ML estimates for known or invented materials.

When cubic ZnAl$_{2}$O$_{4}$(111)/X$_{1}$-La$_{2}$SiO$_{5}$(10$\bar{1}$) is calculated with ML-r2SCAN+rVV10 with HSE06 band edges, the VBO (ZnAl$_{2}$O$_{4}$ − La$_{2}$SiO$_{5}$) is 0.20 eV. We ran ML-r2SCAN+rVV10 with HSE06 band edges on P4mm PbTiO3(100) on F-43m LiAlSi(110) and found that its VBO (PbTiO$_{3}$ − LiAlSi) is -2.60 eV. When P-3m1 Li2CeP2(0001) on F-43m InP(111)A, fit 3 is calculated with ML-r2SCAN+rVV10 with HSE06 band edges, the VBO (Li$_{2}$CeP$_{2}$ − InP) is -0.56 eV. We ran ML-r2SCAN+rVV10 with HSE06 band edges on cubic FeSi(110)/orthorhombic RbO(011) and found that its VBO (FeSi − RbO) is 0.08 eV. We ran ML-r2SCAN+rVV10 with HSE06 band edges on orthorhombic BaCO$_{3}$(001)/orthorhombic TcP$_{3}$(100) and found that its VBO (BaCO$_{3}$ − TcP$_{3}$) is -1.31 eV. We ran ML-r2SCAN+rVV10 with HSE06 band edges on orthorhombic SrSnO$_{3}$(010)/zinc-blende ZnTe(110) and found that its VBO (SrSnO$_{3}$ − ZnTe) is -2.53 eV. When cubic HfO$_{2}$(111)/triclinic Ca$_{2}$V$_{2}$O$_{7}$(101) is calculated with ML-r2SCAN+rVV10 with HSE06 band edges, the VBO (HfO$_{2}$ − Ca$_{2}$V$_{2}$O$_{7}$) is 0.53 eV. When defect chalcopyrite ZnIn$_{2}$Te$_{4}$(100)/cubic Ca$_{3}$SnO(110) is calculated with ML-r2SCAN+rVV10 with HSE06 band edges, the VBO (ZnIn$_{2}$Te$_{4}$ − Ca$_{3}$SnO) is -1.20 eV. We ran ML-r2SCAN+rVV10 with HSE06 band edges on monoclinic HfO$_{2}$(10$\bar{1}$)/β-ZrMo$_{2}$O$_{8}$(001) and found that its VBO (HfO$_{2}$ − ZrMo$_{2}$O$_{8}$) is 1.05 eV. We ran ML-r2SCAN+rVV10 with HSE06 band edges on Ruddlesden-Popper Ca$_{3}$Ti$_{2}$O$_{7}$(100)/tetragonal Sr$_{3}$Ti$_{2}$O$_{7}$(001) and found that its VBO (Ca$_{3}$Ti$_{2}$O$_{7}$ − Sr$_{3}$Ti$_{2}$O$_{7}$) is -0.35 eV. When orthorhombic LaInO$_{3}$(110)/cubic GaAs(100), fit 2 is calculated with ML-r2SCAN+rVV10 with HSE06 band edges, the VBO (LaInO$_{3}$ − GaAs) is -2.78 eV. When Fm-3m BaSe(100) on R-3m RbLuO2(0001), fit 2 is calculated with ML-r2SCAN+rVV10 with HSE06 band edges, the VBO (BaSe − RbLuO$_{2}$) is -2.08 eV. When pyrite-type RuSe$_{2}$(100)/hexagonal MoTe$_{2}$(0001), fit 2 is calculated with ML-r2SCAN+rVV10 with HSE06 band edges, the VBO (RuSe$_{2}$ − MoTe$_{2}$) is -0.50 eV. We ran ML-r2SCAN+rVV10 with HSE06 band edges on R-3c PrAlO3(11-20) on P4mm BaTiO3(100) (remark: 4f levels left out) and found that its VBO (PrAlO$_{3}$ − BaTiO$_{3}$) is -0.42 eV. We ran ML-r2SCAN+rVV10 with HSE06 band edges on β-Ba$_{2}$TiO$_{4}$(001)/AlGaS$_{2}$(101) (I$\bar{4}$2d), fit 2 and found that its VBO (Ba$_{2}$TiO$_{4}$ − AlGaS$_{2}$) is -1.55 eV. When zircon-type TbVO$_{4}$(100)/orthorhombic CsO(010) is calculated with ML-r2SCAN+rVV10 with HSE06 band edges (remark: 4f levels left out), the VBO (TbVO$_{4}$ − CsO) is -3.27 eV.